Machine-learning estimates, not calculations

diamond cubic elemental silicon, pair made of substitutional Se and substitutional Ag by surrogate DFT-HSE06 (remark: shallow levels aren't counted) → (0/1+) donor level above the valence band 0.42 eV
monoclinic HfO2 [P21/c], Si on Hf's site next to interstitial Ni by surrogate DFT-HSE06 (remark: shallow levels aren't counted) → (0/1+) donor level above the valence band 3.21 eV
C [Fd-3m], S on C's site next to interstitial Mn by ML-DFT-HSE06 (remark: shallow levels aren't counted) → (1+/2+) double donor level above the valence band 1.48 eV
monoclinic ZrO2 [P21/c], F on O's site next to Re on Zr's site by surrogate DFT-HSE06 → binding energy Eb for (F(O)–Re(Zr))³⁺ formed from F(O)¹⁺ + Re(Zr)²⁺ (positive = bound) -0.45 eV
wurtzite GaN [P63mc], Y on Ga's site next to interstitial H by surrogate DFT-HSE06 → binding energy Eb for (Y(Ga)–H(i))¹⁻ formed from Y(Ga)⁰ + H(i)¹⁻ (positive = bound) 0.55 eV
corundum (aluminium oxide), pair made of Y replacing Al and P replacing Al by ML-predicted DFT-HSE06 (remark: shallow levels aren't counted) → (4-/2-) transition level above the valence band 7.24 eV
hexagonal La2O3 [P-3m1], As on O's site next to Y on La's site by estimated DFT-HSE06 (remark: shallow levels aren't counted) → (3+/5+) transition level above the valence band 1.77 eV
3C-carborundum [F-43m], pair made of Sn replacing C and Cl replacing C by estimated DFT-HSE06 → binding energy Eb for (Cl(C)–Sn(C))³⁺ formed from Cl(C)³⁺ + Sn(C)⁰ (positive = bound) 0.03 eV
cubic gallium monophosphide, pair made of a Ni interstitial and Se replacing P by ML-estimated DFT-HSE06 → binding energy Eb for EF at the VBM (positive = bound) -0.54 eV
diamond-cubic germanium [Fd-3m], pair made of substitutional S and substitutional P by estimated DFT-HSE06 → binding energy Eb for EF at midgap (positive = bound) 0.84 eV
wurtzite aluminium nitride, pair made of a C interstitial and Sb replacing Al by ML-predicted DFT-HSE06 → binding energy Eb for (Sb(Al)–C(i))²⁺ formed from Sb(Al)²⁺ + C(i)⁰ (positive = bound) 0.43 eV
cubic BAs [F-43m], Li on B's site next to a vacancy of B by ML-predicted DFT-HSE06 (remark: shallow levels aren't counted) → (3-/2-) triple acceptor level below the conduction band 0.15 eV
InGaZnO4 (indium gallium zinc oxide) [P2/m], pair made of a Na interstitial and a vacant In site, an ordered alloy by ML-predicted DFT-HSE06 → binding energy Eb for EF at the CBM (positive = bound) 2.59 eV
bulk 2H-molybdenum(IV) sulfide, O diffusing interstitially, neutral charge state by ML-predicted DFT-r2SCAN → migration barrier 1.42 eV
bixbyite indium sesquioxide [Ia-3], pair made of a Cl interstitial and a vacant In site by ML-predicted DFT-HSE06 (remark: shallow levels aren't counted) → (2-/1+) transition level above the valence band 1.79 eV
β-trisilicon tetranitride, pair made of a H interstitial and Y replacing Si by estimated DFT-HSE06 (remark: shallow levels aren't counted) → (0/1+) donor level below the conduction band 5.65 eV
hexagonal boron nitride, Co diffusing interstitially, 2+ charge state by surrogate DFT-r2SCAN → migration barrier 0.43 eV
zircon (ZrSiO4), pair made of a K interstitial and Sr replacing Zr by surrogate DFT-HSE06 → binding energy Eb for neutral defects (positive = bound) 5.85 eV
bixbyite scandium(III) oxide, Cd–vacancy pair moving on the Sc sublattice, 3- charge state by surrogate DFT-HSE06 → migration barrier 2.43 eV
cuprite dicopper oxide, N diffusing interstitially, 3+ charge state by ML-predicted DFT-r2SCAN → migration barrier 0.97 eV
2H-tungsten(IV) sulfide [P6_3/mmc], pair made of a Mn interstitial and Sc replacing W by ML-DFT-HSE06 → binding energy Eb for EF at the VBM (positive = bound) 1.65 eV
rutile TiO2 [P42/mnm], Ca on Ti's site next to interstitial vanadium (V, which isn't a vacancy) by surrogate DFT-HSE06 (remark: shallow levels aren't counted) → (0/1+) donor level above the valence band 2.05 eV
ordered Hf0.5Zr0.5O2 [Pc], pair made of Se replacing O and Al replacing Hf, an ordered alloy by surrogate DFT-HSE06 (remark: shallow levels aren't counted) → (1-/1+) transition level above the valence band 2.2 eV
rutile SnO2 [P42/mnm], Sc on Sn's site next to interstitial F by ML-predicted DFT-HSE06 (remark: shallow levels aren't counted) → (1-/0) acceptor level above the valence band 1.12 eV
sinoite (disilicon dinitride oxide), pair made of a Cu interstitial and C replacing Si by ML-estimated DFT-HSE06 → binding energy Eb for (C(Si)–Cu(i))¹⁻ formed from C(Si)⁰ + Cu(i)¹⁻ (positive = bound) 2.63 eV
zinc-blende cadmium(II) telluride, N diffusing interstitially, 1+ charge state by estimated DFT-r2SCAN → migration barrier 0.85 eV